# Predictions of a model fitted to DFT for known or invented materials (not first-principles results)

Calculations on NaNbRb2Se4 [Fddd] with ML-DFT-r2SCAN yield an electronic permittivity by r2SCAN of 3.96. With ML-DFT-HSE06, we obtain for the (11-20) surface plane of AgF6Pd [R-3] (from the bulk band edges) an ionization potential of 9.82 eV.